formula; space group; functional; remark; result
GaAsTe; Pnma, #62; ML-r2SCAN+rVV10; -; hole mass parallel to the c-axis 1.00 m₀
InFe7; Im-3m, #229; ML-DFT-r2SCAN; -; predicted band gap with SOC 0.00 eV
TaNi3Mo4RhO19; Pmm2, #25; ML-DFT-r2SCAN; -; bulk modulus under hydrostatic loading 99 GPa
HfAuCoPt; Pmn21, #31; ML-DFT-r2SCAN; probably metallic, and in good metals electrons carry most of the heat; minimum lattice thermal conductivity 0.752 W/m·K
SrNi2Al2; P4/nmm, #129; ML-DFT-r2SCAN; -; imaginary part of the dielectric constant due to interband transitions at 1.5 eV 17.5
Er4ScAl15; P3, #143; ML-DFT-r2SCAN; -; R(633 nm) 60.3 %
KSrBiHfO6; P-4, #81; ML-DFT-r2SCAN; -; mean atomic volume 14.0 A^3/atom
Ca2NiMnSn4; Amm2; ML-DFT-r2SCAN; -; sound velocity vT (shear mode) 2.17 km s⁻¹